Calculated results with some random noise added

- zinc-blende ZnTe, complex of a Te vacancy defect and a Te vacancy defect: approximate HSE06 (remark: v_Te–v_Te can rearrange into a lower defect) transition level (4+/2+) above E$_v$ -0.14 eV
- α-quartz SiO2 (P3221), vacancy of O next to a vacancy of Si: approximate HSE06 association energy (positive if bound) for (Vac$_\text{O}$-Vac$_\text{Si}$)′ formed from Vac$_\text{O}^{×}$ + Vac$_\text{Si}$′ 5.55 eV